Machine-learning estimates, not calculations

estimated r2SCAN+rVV10 predicts that I41/amd YSi2(001) on P63/mcm Zr5Ge3(10-10) has an interface separation energy of 3.26 J m⁻².

estimated r2SCAN+rVV10 gives Ima2 Ba2In2O5(100) on R-3m RbTmO2(0001) an interface separation energy of 0.64 J m⁻².

estimated r2SCAN+rVV10 gives C2/c Cu$_6$Sn$_5$(001)/Cmcm zirconium disilicide (021) an interface separation energy of 1.91 J m⁻².

estimated r2SCAN+rVV10 gives Fm-3m GdSb(100) on Pm-3m HfIr3(100) an interface separation energy of 3.49 J m⁻².

estimated r2SCAN+rVV10 predicts that I4/mmm titanium trialuminide (112)/C2/c tin niobate (100) (remark: this method failed a lab check: work of separation) has an interface separation energy of 0.96 J m⁻².

estimated r2SCAN+rVV10 predicts that Pmmn Cu$_3$Al(021)/Fddd indium oxyfluoride (100) (remark: this method failed a lab check: work of separation) has an interface separation energy of 2.16 J m⁻².

estimated r2SCAN+rVV10 predicts that P6$_3$/mmc hafnium(0001)/P6$_2$22 tantalum digermanide (10$\bar{1}$0) has an interface separation energy of 3.69 J m⁻².

estimated r2SCAN+rVV10 predicts that P$\bar{3}$m1 discandium carbide (0001)/I4/m Ti$_4$O$_5$(101) has an interface separation energy of 2.75 J m⁻².

estimated r2SCAN+rVV10 gives Cmcm hafnium digermanide (010)/Pnma Ba$_3$GeO(010) (remark: this method failed a lab check: work of separation) an interface separation energy of 1.18 J m⁻².

estimated r2SCAN+rVV10 predicts that Pnma diniobium carbide (011)/P6$_3$/mmc thallium(0001) has an interface separation energy of 1.69 J m⁻².

estimated r2SCAN+rVV10 predicts that P6$_3$/mmc Ti$_2$AlN(0001)/I4/mmm Ba$_4$As$_2$O(101) (remark: this method failed a lab check: work of separation) has an interface separation energy of 1.66 J m⁻².

estimated r2SCAN+rVV10 predicts that Ibam Ti6Ge5(010) on Pm-3m NdZn(100) has an interface separation energy of 2.74 J m⁻².

estimated r2SCAN+rVV10 predicts that R$\bar{3}$m Ti$_8$C$_5$(0001)/P6$_3$/mmc potassium antimonide (0001) (remark: this method failed a lab check: work of separation) has an interface separation energy of 0.73 J m⁻².

estimated r2SCAN+rVV10 predicts that P6/mmm zirconium diboride (11$\bar{2}$0)/Cmcm FeAl$_6$(001) has an interface separation energy of 3.41 J m⁻².